# Approximate values from a learned model (not simulated directly)

When cubic Co3Ni (space group Pm-3n) is calculated with ML-r²SCAN, the shear modulus is 84 GPa.

When Si/Bi site exchange in monoclinic CaBi2SiO6 (space group Pc) (charge: 0) is calculated with ML-r²SCAN, the energy to exchange two nearby atoms is 3.32 eV.